{"compound": "Mg3GeSb2Te2", "space_group": "P-4m2", "method": "ML-r2SCAN meta-GGA", "shear modulus of elasticity [GPa]": 16.2}
{"compound": "rhombohedral Hf8C5", "space_group": "R-3m, #166", "method": "ML-r2SCAN meta-GGA", "shear modulus of elasticity [GPa]": 113}